Crystal, Space group, System, Functional, Remark, Result
MgTiO3, R-3, -, ML-r²SCAN+U, -, estimated band gap 4.1 eV
IrSi(101) (Pnma) deposited on Li3N(10-10) (P6/mmm), -, -, ML-r²SCAN+rVV10 with HSE06 band edges, this method failed a lab check, electron barrier height 0.4 eV
SrBiO(BO3), Pnma, "neutral Sr vacancy, Sr-rich", ML-r2SCAN, -, formation energy E_f 10.4 eV
Ca2SbOsO6, C2/m, -, ML-r2SCAN, -, electron band mass 7 mₑ